Estimates for ideal, clean interfaces

Q: What does ML-r2SCAN+rVV10 give for MnSb(10-10) (P6_3/mmc)/BaZnOS(010) (Cmcm) (remark: this method failed a lab check: work of separation)?
A: The work of separation per unit area is 0.47 J m-2.